These calculated values have been blurred a little, so none is exact.

If approximate r2SCAN is used for In on Ga's site next to N on O's site in beta-Ga2O3 (C2/m), the resulting lowest energy found relative to the nearest-neighbour configuration for defects 3.64 Å apart in charge state -1 is about -0.21 eV.
With approximate r2SCAN, the lowest energy found relative to the nearest-neighbour configuration for defects 3.22 Å apart in charge state +3 for an O monovacancy neighboring Hf replacing Al in alpha-alumina (#167) is about -0.2 eV.
The approximate r2SCAN functional places the lowest energy found relative to the nearest-neighbour configuration for defects 4.74 Å apart in charge state 0 for La replacing Hf neighboring F replacing O in HZO (#7, alloy in an ordered configuration) at about 0.07 eV.
In the approximate r2SCAN description of N on O's site next to a vacancy of Mg in MgO (Fm-3m) (remark: N_O–v_Mg can rearrange into a lower defect), the lowest energy found relative to the nearest-neighbour configuration for defects 3.64 Å apart in charge state -3 is -0.94 eV.
Method: approximate r2SCAN; property: lowest energy found relative to the nearest-neighbour configuration for defects 4.64 Å apart in charge state -1; structure: C on O's site next to F on O's site in bixbyite In2O3 (Ia-3); value: 0.7 eV.
When Ca on Al's site next to N on O's site in alpha-Al2O3 (R-3c) is treated with approximate r2SCAN, the lowest energy found relative to the nearest-neighbour configuration for defects 3.22 Å apart in charge state -2 is -0.80 eV.
With the approximate r2SCAN functional, the lowest energy found relative to the nearest-neighbour configuration for defects 4.61 Å apart in charge state +2 for Sn replacing Ga neighboring Sn replacing Ga in IGZO (#10, alloy in an ordered configuration) works out to -0.36 eV.
The approximate r2SCAN prediction for the lowest energy found relative to the nearest-neighbour configuration for defects 3.08 Å apart in charge state -1 of Li on Al's site next to O on N's site in wurtzite AlN (P63mc) is about 0.68 eV.
For Ga on Zr's site next to Ta on Zr's site in monoclinic ZrO2 (P21/c), approximate r2SCAN gives the lowest energy found relative to the nearest-neighbour configuration for defects 4.56 Å apart in charge state 0 as 0.37 eV.
Our approximate r2SCAN estimate of the lowest energy found relative to the nearest-neighbour configuration for defects 4.17 Å apart in charge state -4 for Mg replacing Hf neighboring C replacing O in HZO (#7, alloy in an ordered configuration) is -0.81 eV.
In approximate r2SCAN, the lowest energy found relative to the nearest-neighbour configuration for defects 4.41 Å apart in charge state +1 associated with an O monovacancy neighboring Al replacing Ge in rutile germanium dioxide (#136) is 0.30 eV.
Next is Y replacing Hf neighboring Sn replacing Hf in monoclinic hafnium oxide (#14), where approximate r2SCAN puts the lowest energy found relative to the nearest-neighbour configuration for defects 4.54 Å apart in charge state -1 at about -0.16 eV.
